Surrogate-model predictions

Formula  Space group  System  Method  Remark  Result
monoclinic HfO2  P21/c  Li on Hf's site next to N on O's site  surrogate HSE06  shallow levels aren't counted  location of ε(-1/-2) above the valence band edge 2.78 eV
monoclinic ZrO2  P21/c  complex of the Sc-on-Zr substitution and interstitial Cu at nearest-neighbour separation  ML-HSE06  shallow levels aren't counted  energy of the 0/-2 transition above the valence band top 4.81 eV
alpha-quartz SiO2  P3221  extra C atom between lattice sites and C occupying one O site side by side  estimated HSE06  shallow levels aren't counted  thermodynamic charge transition level (0/-1) from the valence band 5.88 eV
2H-WSe2  P63/mmc  complex of substitutional niobium on the tungsten sublattice and a Zr_W substitution  ML-estimated HSE06  shallow levels aren't counted  energy of the -1/-2 transition above the valence band top 0.61 eV